Values estimated by a neural network (not simulated directly).

monoclinic PbCdCl₄ (C2/m) was studied in ML-r2SCAN+rVV10, where its electron effective mass along c equals 0.77 m0.
Within ML-DFT-r2SCAN, monoclinic K₂Ag₂GeS₄ (P2/c) is found to have an electron effective mass along c of 0.35 m0.
Within ML-DFT-r2SCAN, Na2Al2Ge3O10 (Fdd2) is found to have an electron effective mass along c of 0.43 m0.
Within ML-r2SCAN+rVV10, InTa4S8 (R3m) is found to have an electron effective mass along c of 4.7 m0.
Within ML-r2SCAN+rVV10, hexagonal CsScTe₂ (P6₃/mmc) is found to have an electron effective mass along c of 0.78 m0.
rhombohedral C₁₂H₂₅Cl₃CuN₄ (R3) was studied in ML-r2SCAN+rVV10, where its electron effective mass along c equals 10.2 m0.
rhombohedral BaCa₂(PO₄)₂ (R-3m) was studied in ML-DFT-r2SCAN, where its electron effective mass along c equals 2.33 m0.
Within ML-DFT-r2SCAN, orthorhombic TlVPa₂O₈ (Cmmm) is found to have an electron effective mass along c of 3.0 m0.
Within ML-DFT-r2SCAN, rhombohedral Pb₄NiF₁₀ (R-3m) is found to have an electron effective mass along c of 3.9 m0.
Within ML-DFT-r2SCAN, tetragonal Sr₂ZnIrO₆ (I4/m) is found to have an electron effective mass along c of 2.02 m0.
Within ML-DFT-r2SCAN, monoclinic KGeF₃ (C2) is found to have an electron effective mass along c of 1.21 m0.
tetragonal BaSrGa₄Se₈ (I-4) was studied in ML-DFT-r2SCAN, where its electron effective mass along c equals 0.42 m0.